Machine-learning estimates, not calculations

With estimated r²SCAN+rVV10, we obtain for LaSn<sub>3</sub> (100) [Pm-3m] covered by TiSi<sub>2</sub> (001) [Cmcm] an interface separation energy of 1.6 J m⁻².
Calculations on NaTlO<sub>2</sub> (10-14) [R-3m] covered by TiO<sub>2</sub> (101) [I4<sub>1</sub>/amd] with estimated r²SCAN+rVV10 yield an interface separation energy of 0.6 J m⁻².